Machine-learning estimates for real and hypothetical materials:

Calculations on C4H8Cl2CuN2O4 (space group C2/c, #15) with ML-HSE06 yield a predicted band gap with spin-orbit coupling of 3.32 eV.
Calculations on Co5V6Si15As2 (space group F-43m, #216) with ML-r²SCAN yield a predicted band gap with spin-orbit coupling of 0.00 eV.
With ML-HSE06, we obtain for Zn3Ca3Si2Ge4As12 (space group C2/c, #15) a predicted band gap with spin-orbit coupling of 0.99 eV.
Calculations on WNb2Ca4Na2F21 (space group P-1, #2) with ML-r2SCAN+U yield a predicted band gap with spin-orbit coupling of 1.13 eV.
With ML-r²SCAN, we obtain for Zn3Pd12Mo (space group P4/mmm, #123) a predicted band gap with spin-orbit coupling of 0.00 eV.
Calculations on GdIn31O48 (space group P2) with ML-r²SCAN yield a predicted band gap with spin-orbit coupling of 1.53 eV.
With ML-r²SCAN, we obtain for CoRhSr6 (space group C2/m) a predicted band gap with spin-orbit coupling of 0.00 eV.
Calculations on Sc4MgGe2Cu (space group Pbam, #55) with ML-r²SCAN yield a predicted band gap with spin-orbit coupling of 0.00 eV.
Calculations on Sn3Ga3SrTe4As5 (space group Cm, #8) with ML-HSE06 yield a predicted band gap with spin-orbit coupling of 0.59 eV.
With ML-r²SCAN, we obtain for PuHF4 (space group Cmcm, #63) a predicted band gap with spin-orbit coupling of 0.89 eV.
Calculations on Ni6Mo3AsPdRu (space group Cmmm) with ML-r²SCAN yield a predicted band gap with spin-orbit coupling of 0.00 eV.
Calculations on UOBr4 (space group Cmc21, #36) with ML-HSE06+D3 yield a predicted band gap with spin-orbit coupling of 2.18 eV.
Calculations on RhPtO2 (space group P63/mmc, #194) with ML-r²SCAN yield a predicted band gap with spin-orbit coupling of 0.00 eV.
Calculations on PuU3K4S8 (space group R-3m, #166) with ML-r2SCAN+rVV10 yield a predicted band gap with spin-orbit coupling of 0.00 eV.
With ML-r2SCAN+rVV10, we obtain for TiMnSe4 (space group P-3m1, #164) a predicted band gap with spin-orbit coupling of 0.00 eV.
Calculations on MoC4Pt5 (space group P4/mmm, #123) with ML-r²SCAN yield a predicted band gap with spin-orbit coupling of 0.00 eV.